Calculated results with some random noise added

With approximate HSE06, we obtain for the first-neighbour pair formed by a single Ca atom replacing Al and C occupying one N site in wurtzite AlN (P63mc) an energy released by the reaction C_N(0) + Ca_Al(-1) → C_N–Ca_Al(-1) of 0.81 eV.